Approximate values from a learned model (not simulated directly).

ML-r2SCAN run on Ni₈MnZr₂Ge₆Sb₅ [Pm, no. 6] finished: Poisson's coefficient ν = 0.29
ML-r2SCAN run on CuNi₂Sb [P4/nmm, no. 129] finished: Poisson's coefficient ν = 0.40
ML-r2SCAN run on AlPtTm [P6̄2m, no. 189] finished: Poisson's coefficient ν = 0.36
ML-r2SCAN run on TaVB4 [P6/mmm] finished: Poisson's coefficient ν = 0.18
ML-r2SCAN run on Ca5La5Al8In2 [Pmc21] finished: Poisson's coefficient ν = 0.23
ML-r2SCAN run on CaSrRa₂Ba₂O₆ [P3̄m1, no. 164] finished: Poisson's coefficient ν = 0.29
ML-r2SCAN+rVV10 run on CoIrTe4 [P2/m] finished: Poisson's coefficient ν = 0.32
ML-r2SCAN run on Al₁₈MnGe₄ [P6/mmm, no. 191] finished: Poisson's coefficient ν = 0.30
ML-r2SCAN run on RhBaSi₂ [Pmmn, no. 59] finished: Poisson's coefficient ν = 0.32
ML-r2SCAN run on Mg2TaN2 [R3] finished: Poisson's coefficient ν = 0.28
ML-r2SCAN run on HTaO3 [P213] finished: Poisson's coefficient ν = 0.29
ML-r2SCAN run on Hf₅Sc₃P₈ [R3̄m, no. 166] finished: Poisson's coefficient ν = 0.24
ML-r2SCAN run on Pb₂ReSe₃S [Cm, no. 8] finished: Poisson's coefficient ν = 0.30
ML-r2SCAN+rVV10 run on ScMgCaAsO [P2₁/m, no. 11] finished: Poisson's coefficient ν = 0.26
ML-r2SCAN run on Cr₄Mn₄ZrSrSi₇ [P4/mmm, no. 123] finished: Poisson's coefficient ν = 0.18
ML-r2SCAN run on Mo₄Au₆Ca [P6̄m2, no. 187] finished: Poisson's coefficient ν = 0.38
ML-r2SCAN run on Ir₃W₂B₅ [Imm2, no. 44] finished: Poisson's coefficient ν = 0.25
ML-r2SCAN run on Al₃PtMgCa₂Ge₂ [Amm2, no. 38] finished: Poisson's coefficient ν = 0.21
ML-r2SCAN run on Ir₃Ni₄Ti [P4/mmm, no. 123] finished: Poisson's coefficient ν = 0.31
ML-r2SCAN run on Ga₆ScLa [P4/mmm, no. 123] finished: Poisson's coefficient ν = 0.27
ML-r2SCAN run on Zr2Mo3Ir [P63/mmc] finished: Poisson's coefficient ν = 0.35
ML-r2SCAN run on Ag₄Pd₂Ca₃ [C2/m, no. 12] finished: Poisson's coefficient ν = 0.36
ML-r2SCAN run on Pt₆RhCo [P4/mmm, no. 123] finished: Poisson's coefficient ν = 0.33
ML-r2SCAN run on FeY₃N₃ [Cmcm, no. 63] finished: Poisson's coefficient ν = 0.23